Estimates from a network trained on simulations for possibly hypothetical materials (not simulated directly).

| compound | symmetry | method | universal anisotropy index |
|---|---|---|---|
| La6Al3Te14 | P3 | ML-DFT (r2SCAN) | 0.266 |
| CaAlGa16Cu21Au | Pc | ML-DFT (r2SCAN) | 0.41 |
| CaInO2 | R3m | ML-DFT (r2SCAN) | 0.98 |
| Zr6HgTe2 | P-62m | ML-DFT (r2SCAN) | 0.206 |
| BaHf7V2Au11 | Pc | ML-DFT (r2SCAN) | 0.66 |
| ZnSnCrO6 | P-31c | ML-DFT (r2SCAN) | 1.12 |
| Y4C2GaSe | P-6m2 | ML-DFT (r2SCAN) | 0.080 |
| Tl(SbCl6)2 | P-1 | ML-r²SCAN+rVV10 | 0.96 |
| U16Al21Cu3P8Ru32 | P4mm | ML-DFT (r2SCAN) | 0.130 |
| Zr2Rh3In2 | R-3m | ML-DFT (r2SCAN) | 0.49 |
| MnCuAl2 | P4/mmm | ML-DFT (r2SCAN) | 1.75 |
| Sr2Pt4GeAs3 | P4/mmm | ML-DFT (r2SCAN) | 0.93 |